A fitted model's guesses.

Calculations on nickel aluminum oxide spinel with ML-HSE06 hybrid DFT yield an electronic permittivity of 3.30.
With ML-r2SCAN meta-GGA, we obtain for the gallium tin tantalum oxide GaSn₂TaO₆ (space group R3, No. 146) an electronic permittivity by r2SCAN of 4.75.
With ML-r2SCAN meta-GGA, we obtain for Ca₃Li₂O₂₅Si₄TeZn₁₀ (space group P-1, No. 2) an electronic permittivity of 3.22.
With ML-r2SCAN meta-GGA, we obtain for Ge₃Mg₂O₈ (space group P4₃32, No. 212) an electronic permittivity by r2SCAN of 3.23.
Calculations on β-nickel(II) oxalate with ML-HSE06 hybrid DFT yield an electronic permittivity of 3.07.
Calculations on La₆O₁₂SZn₄ (space group I-43m, No. 217) with ML-HSE06 hybrid DFT yield an electronic permittivity of 4.20.
With ML-HSE06 hybrid DFT, we obtain for CsZnFe4CoO11 (space group Cc) an electronic permittivity of 5.65.
With ML-r2SCAN meta-GGA, we obtain for C₁₀H₁₁N₃O (space group C222₁, No. 20) an electronic permittivity of 2.82.
With ML-r2SCAN meta-GGA, we obtain for MgP₄Si₂Zn (space group Pc, No. 7) an electronic permittivity by r2SCAN of 8.6.
Calculations on the calcium tin oxide CaSnO₂ (space group R3, No. 146) with ML-r2SCAN meta-GGA yield an electronic permittivity of 4.74.
With ML-r2SCAN+U and HSE06, we obtain for nickel difluoride (space group Pa-3, No. 205) an electronic permittivity of 2.57.
With ML-HSE06 hybrid DFT, we obtain for AsInOSr (space group P6₃mc, No. 186) an electronic permittivity of 6.73.
With ML-r2SCAN and HSE06, we obtain for gadolinium zirconate (space group Fd-3m, No. 227) an electronic permittivity of 4.16.
Calculations on ZrTa(VO4)3 (space group Pmc21) with ML-HSE06 hybrid DFT yield an electronic permittivity of 3.70.
With ML-r2SCAN+rVV10 and HSE06, we obtain for the rubidium cobalt selenide Rb₂CoSe₂ (space group Ibam, No. 72) an electronic permittivity of 3.96.
With ML-HSE06 hybrid DFT, we obtain for Al₂Cu₂MgO₆ (space group I4/mcm, No. 140) an electronic permittivity of 3.58.